# Machine-learning estimates for real and hypothetical materials (not calculations)

When CsHf₂N₃ (No. 194) is calculated with ML-DFT-r2SCAN, the Young's modulus E is 204 GPa.

When AlS (No. 58) is calculated with ML-DFT-r2SCAN, the n-type DOS effective mass is 1.10 m₀.